Learned estimates of DFT results for materials that may not exist (not calculations):

Formula	Method	Remark	Static dielectric constant
NbPS glass (atomic ratio Nb:P:S = 24:7:69)	ML-r²SCAN	a learned potential made the glass	11.7